Surrogate-model predictions

estimated r2SCAN+rVV10 run on FeNi₃(100) [Pm3̄m] on Ho(101̄1) [P6₃/mmc] finished: work of separation = 3.82 J/m²
estimated r2SCAN+rVV10 run on Cu₃Al(100) [Pmmn] on LiZnN(110) [F4̄3m] (remark: this method failed a lab check: work of separation) finished: work of separation = 1.86 J/m²
estimated r2SCAN+rVV10 run on VNi₃(001) [I4/mmm] on PbS(100) [Fm3̄m] (remark: this method failed a lab check: work of separation) finished: work of separation = 2.33 J/m²
estimated r2SCAN+rVV10 run on SrTl(111) [Pm3̄m] on TbAs(100) [Fm3̄m] finished: work of separation = 1.13 J/m²
estimated r2SCAN+rVV10 run on HfSi(110) [Pnma] on PdCu₃(100) [Pm3̄m] finished: work of separation = 3.33 J/m²
estimated r2SCAN+rVV10 run on Co₂MnGa(111) [Fm3̄m] on NiGe(101) [Pnma] finished: work of separation = 3.99 J/m²
estimated r2SCAN+rVV10 run on Hf(0001)/Li₂CO₃(001) interface (remark: this method failed a lab check: a work of adhesion's change between two substrates) finished: work of separation = 0.48 J/m²
estimated r2SCAN+rVV10 run on CoSi₂(110) [Fm3̄m] on Ti(0001) [P6₃/mmc] finished: work of separation = 4.96 J/m²
estimated r2SCAN+rVV10 run on PtCoO₂(0001) [R3̄m] on Mo₂GaC(0001) [P6₃/mmc] finished: work of separation = 6.86 J/m²
estimated r2SCAN+rVV10 run on Ti₅Te₄(100) [I4/m] on WN(0001) [P6̄m2] finished: work of separation = 1.87 J/m²
estimated r2SCAN+rVV10 run on Fm-3m Co2FeAl(110) on Pm-3m LaPd3(110) finished: work of separation = 3.7 J/m²
estimated r2SCAN+rVV10 run on Ni₃S₂(101̄1) [R32] on TaN(100) [Fm3̄m] finished: work of separation = 1.81 J/m²
estimated r2SCAN+rVV10 run on F-43m InSb(110) on P63mc BeO(11-20) finished: work of separation = 0.26 J/m²
estimated r2SCAN+rVV10 run on Ir₂P(100) [Fm3̄m] on Ni₃P(100) [I4̄] finished: work of separation = 4.42 J/m²
estimated r2SCAN+rVV10 run on Cu₂S(101) [P4₃2₁2] on AgLaOS(001) [P4/nmm] finished: work of separation = 1.23 J/m²
estimated r2SCAN+rVV10 run on Pm-3m RuAl(110) on P42/mnm GeO2(100) (remark: this method failed a lab check: work of separation) finished: work of separation = 2.85 J/m²